Machine-learning estimates, not calculations

beta-Si3N4 in P63/m, Ti on Si's site next to interstitial K
functional: surrogate HSE
remark: shallow levels aren't counted
transition level above valence band (-1/-2): 5.76 eV

wurtzite GaN in P63mc, P on N's site next to Se on N's site
functional: estimated HSE
remark: shallow levels aren't counted
transition level above valence band (+2/+1): 0.03 eV

GaAs (gallium arsenide), defect pair of B at the Ga position and a Mn interstitial defect
functional: surrogate HSE
remark: shallow levels aren't counted
transition level above valence band (+1/0): 0.86 eV

hexagonal La2O3 in P-3m1, no. 164, defect pair of Ca at the La position and Mn at the La position
functional: surrogate HSE
remark: shallow levels aren't counted
transition level above valence band (-1/-2): 2.66 eV

monoclinic HfO2 in P21/c, P on Hf's site next to Y on Hf's site
functional: ML-predicted HSE
remark: shallow levels aren't counted
transition level above valence band (0/-2): 4.3 eV

bixbyite In2O3 in Ia-3, P on In's site next to interstitial Li
functional: ML-predicted HSE
remark: shallow levels aren't counted
transition level above valence band (+3/+1): 2.18 eV

rhombohedral AlLaO3 in R-3c, no. 167, defect pair of Be at the La position and Si at the Al position
functional: surrogate HSE
remark: shallow levels aren't counted
transition level above valence band (+2/+1): 0.45 eV

monoclinic HfZrO4 (hafnium zirconium oxide) in Pc, no. 7, defect pair of B at the Hf position and C at the Hf position, ordered arrangement of the alloy atoms
functional: estimated HSE
remark: shallow levels aren't counted
transition level above valence band (-3/-5): 5.15 eV

β-Ga2O3 in C2/m, Na on Ga's site next to a vacancy of O
functional: estimated HSE
remark: shallow levels aren't counted
transition level above valence band (0/-2): 3.62 eV

monoclinic ZrO2 in P21/c, C on O's site next to W on Zr's site
functional: ML-estimated HSE
remark: shallow levels aren't counted
transition level above valence band (+8/+6): 1.77 eV

wurtzite ZnO in P63mc, P on O's site next to a vacancy of O
functional: surrogate HSE
remark: shallow levels aren't counted
transition level above valence band (+2/+1): 0.61 eV

wurtzite BeO, defect pair of B at the Be position and Si at the O position
functional: ML-predicted HSE
remark: shallow levels aren't counted
transition level above valence band (-1/-3): 8.56 eV

cubic O3Sc2 in Ia-3, no. 206, defect pair of an O monovacancy and a vanadium interstitial defect
functional: surrogate HSE
remark: shallow levels aren't counted
transition level above valence band (0/-1): 5.07 eV

rutile O2Sn, defect pair of Sr at the Sn position and Te at the O position
functional: surrogate HSE
remark: shallow levels aren't counted
transition level above valence band (+4/+2): 0.94 eV

theta-Al2O3, defect pair of Ga at the Al position and N at the O position
functional: ML-HSE
remark: shallow levels aren't counted
transition level above valence band (0/-1): 2.53 eV

2H-Se2W, defect pair of Al at the W position and O at the Se position
functional: ML-predicted HSE
remark: shallow levels aren't counted
transition level above valence band (-1/-2): 0.61 eV

4H-SiC in P63mc, Pd on C's site next to interstitial N
functional: ML-HSE
remark: shallow levels aren't counted
transition level above valence band (+1/0): 1.44 eV

InP (indium phosphide), defect pair of Ta at the In position and a Cu interstitial defect
functional: surrogate HSE
remark: shallow levels aren't counted
transition level above valence band (+2/+1): 0.73 eV

alpha-quartz SiO2 in P3221, F on O's site next to interstitial Cu
functional: ML-HSE
remark: shallow levels aren't counted
transition level above valence band (0/-2): 7.12 eV

MgO (magnesium oxide), defect pair of Sc at the Mg position and Y at the Mg position
functional: surrogate HSE
remark: shallow levels aren't counted
transition level above valence band (+1/0): 6.02 eV

Si, defect pair of S on a lattice site and a Fe interstitial defect
functional: ML-HSE
remark: shallow levels aren't counted
transition level above valence band (+1/0): 0.68 eV

h-BN in P63/mmc, no. 194, defect pair of Mo at the B position and S at the N position
functional: estimated HSE
remark: shallow levels aren't counted
transition level above valence band (0/-1): 5.27 eV

AlN (aluminum nitride), defect pair of In at the Al position and an Al monovacancy
functional: estimated HSE
remark: shallow levels aren't counted
transition level above valence band (-1/-2): 2.43 eV

hafnon (HfO4Si), defect pair of In at the Si position and a Cl interstitial defect
functional: ML-predicted HSE
remark: shallow levels aren't counted
transition level above valence band (0/-1): 3.73 eV

orthorhombic N2OSi2 in Cmc21, no. 36, defect pair of Al at the Si position and W at the Si position
functional: ML-predicted HSE
remark: shallow levels aren't counted
transition level above valence band (+1/0): 2.87 eV

bixbyite O3Y2, defect pair of Be at the Y position and In at the Y position
functional: ML-estimated HSE
remark: shallow levels aren't counted
transition level above valence band (-2/-3): 5.4 eV

cubic CaF2 (calcium fluoride) in Fm-3m, no. 225, defect pair of Ga at the Ca position and O at the F position
functional: ML-HSE
remark: shallow levels aren't counted
transition level above valence band (+2/+1): 1.68 eV